Predictions of a model fitted to DFT for known or invented materials

At the ML-r2SCAN level, LuPd2 (space group P63/mmc) shows a resistivity times mean free path along worst axis of 22 ×10⁻¹⁶ Ω m².
According to ML-r2SCAN, HgSnBi2 (space group Pmmn) has a resistivity times mean free path along worst axis of 19 ×10⁻¹⁶ Ω m².
According to ML-r2SCAN, Al2Ba3Ge3 (space group Pnma) has a resistivity times mean free path along worst axis of 554 ×10⁻¹⁶ Ω m².
According to ML-r2SCAN, B6Hf6NbO2V5 (space group R3m) has a resistivity times mean free path along worst axis of 42 ×10⁻¹⁶ Ω m².